## BaPdO3 (P6_3/mmc, hexagonal)
ML-r2SCAN shifted to the HSE06 gap results
refractive index at 589 nm: 2.47

## Bi2(SO3)3 (P2_1/c, monoclinic)
ML-DFT (r2SCAN) results
highest longitudinal phonon frequency at gamma: 1089 cm-1

## Be2Zn2GeTeS6 (Cm, monoclinic)
ML-r2SCAN+rVV10 results
density: 3.78 g/cm³

## Gd4Cu2O (I4/mmm, tetragonal)
ML-DFT (r2SCAN) results
elastic constant (C44): 23.2 GPa

## Y5PtS4 (I4/mmm)
ML-r2SCAN+rVV10 results
elastic constant (C44): 28.2 GPa

## La2Zr3Sn4 (P2_1/c, monoclinic)
ML-DFT (r2SCAN) results
formation energy with spin-orbit coupling: -0.77 eV/atom

## InTe3 (I4/mmm, tetragonal)
ML-r2SCAN+rVV10 results
resistivity times mean free path: 12.9 ×10⁻¹⁶ Ω m²

## K3Y3TeS8 (R-3m, rhombohedral)
ML-r2SCAN+rVV10 results
elastic constant (C33): 58 GPa

## Ca4IrIn (P-1)
ML-DFT (r2SCAN) results
reflectance (633 nm): 58.2 %

## Ag2BeSnSe4 (I-4), at 300 K
ML-DFT (r2SCAN) results
heat capacity weighted anharmonic linewidth percent of frequency: 4.96

## Nb2O5 (111) (C2/c) covered by InP (111)B (F-43m)
ML-r2SCAN+rVV10 with HSE06 band edges results
conduction offset (film less substrate): 0.23 eV

## Hf4AuAs3 (P-3m1, trigonal)
ML-DFT (r2SCAN) results
elastic constant (C44): 80.4 GPa

## Ga2FeRu (F-43m, cubic)
ML-DFT (r2SCAN) results
interband ε2 (3 eV): 15.5

## Ga (010)/Sr-terminated SrHfO3 (010) (orthorhombic perovskite type) interface
ML-r2SCAN+rVV10 results
remark: this method failed a lab check
work of adhesion (at most twice the metal's surface energy): 0.94 J/m²

## CaCrCu10 (Pmmm, orthorhombic)
ML-DFT (r2SCAN) results
interband ε2 (0.75 eV): 58

## Nd2Cd7Ni14BiAs14 (C2/m, monoclinic)
ML-DFT (r2SCAN) results
elastic constant (C12): 82 GPa

## CaBeSb (C2/m, monoclinic)
ML-r2SCAN+rVV10 shifted to the HSE06 gap results
onset of direct absorption at 1 per μm: 1.11 eV

## La2RuIr3As4 (P-4m2)
ML-DFT (r2SCAN) results
states at the Fermi level: 0.412 per eV per atom

## Ti4SbAsN2 (P2/m, monoclinic)
ML-DFT (r2SCAN) results
interband ε2 (1.5 eV): 26.3

## HfTa2FeRu2W (Cm, monoclinic)
ML-DFT (r2SCAN) results
spin polarisation at Fermi level: 9 %

## ZrGaSi3B3Ru2 (Pn-3m, cubic)
ML-DFT (r2SCAN) results
cohesive energy: 5.67 eV/atom

## BaCoSiBr (P3m1, trigonal)
ML-DFT (r2SCAN) results
predicted least direct gap: 0.61 eV

## MgCdF4 (F222)
ML-r2SCAN+rVV10 results
magnetic moment: 0.000 μB/atom

## CuCr4GeSe8 (F-43m, cubic)
ML-DFT (r2SCAN) results
elastic constant (C11): 104 GPa

## Eu2Ga10Co3Pd4 (P3m1, trigonal)
ML-DFT (r2SCAN) results
states at the Fermi level: 0.523 per eV per atom

## K3TlNbO3Br3 (R3c, rhombohedral)
ML-DD-r2SCANH with spin-orbit coupling results
excess of the least direct gap over the band gap by DD-r2SCANH: 0.052 eV

## Tl4HfSe4 (P-1, triclinic)
ML-hybrid DFT (HSE06) results
predicted least direct gap: 2.00 eV

## Cu2Nb4O11 (P2_1, monoclinic)
ML-r2SCAN+U results
hole density of states mass: 8.5 m_e

## RuCu4Al5 (P4/mmm)
ML-DFT (r2SCAN) results
mean interband ε2 from 800 to 2500 nm: 34.0

## RbGeSbTe3 (P3m1), neutral Te vacancy
ML-r2SCAN+rVV10 results
change of the net moment by a vacancy: -0.002 μB

## Fr10Bi3Sb2H3F2 (I4mm)
ML-r2SCAN+rVV10 results
predicted gap slope with log volume: -1.30 eV

## BeFe4Rh5 (P4/mmm, tetragonal)
ML-DFT (r2SCAN) results
interband ε2 (0.5 eV): 17.7